Ru(0001) on a TiO₂(101) (anatase type) substrate / ML-r²SCAN+rVV10 with HSE06 band edges / Schottky barrier Φ_n 0.3 eV
melt-quenched amorphous Si-La-Mg-O (cation ratio Si:La:Mg = 54:38:8) / ML-HSE (remark: a learned potential made the glass) / estimated bandgap energy with band tails included 5.7 eV
Lu4Ga2O9 (Pbam), neutral O vacancy, O-rich / ML-HSE / ΔE_f 4.7 eV
melt-quenched amorphous Si₃₂P₄.₈O₃₇.₉N₂₅.₃ / ML-r²SCAN with HSE06's shift (remark: a learned potential made the glass; this method failed a lab check) / estimated Tauc optical gap 5.3 eV